Predictions of a model fitted to DFT for materials that may not exist (not first-principles results):

When trigonal sodium chromium telluride NaCrTe2(0001) surface (P-3m1) is calculated with ML-r2SCAN+D4, the surface energy σ is 0.51 J m-2.

We ran ML-r2SCAN+rVV10 on the (110) surface of YMgAgGa (F-43m) and found that its surface energy σ is 1.23 J m-2.

When the (10-1) surface of Ca3MgCu (P21/m) is calculated with ML-DFT (r2SCAN), the surface energy σ is 0.56 J m-2.

We ran ML-DFT (r2SCAN) on rhombohedral manganese tin selenide Mn4SnSe8(10-14) surface (R-3m) and found that its surface energy σ is 0.26 J m-2.

When tetragonal intermetallic DyV2Zn4(312) surface (I4/mmm) is calculated with ML-DFT (r2SCAN), the surface energy σ is 1.65 J m-2.

When tetragonal cadmium cobalt manganese oxide Cd7Co2Mn7O16(001) surface (P-42m) is calculated with ML-r2SCAN+U, the surface energy σ is 0.94 J m-2.

We ran ML-DFT (r2SCAN) on orthorhombic AlS2SbTe(100) surface (Cmc21) and found that its surface energy σ is 0.14 J m-2.

When tetragonal intermetallic BaSr6Ga11Pd3(101) surface (P4/mmm) is calculated with ML-DFT (r2SCAN), the surface energy σ is 0.73 J m-2.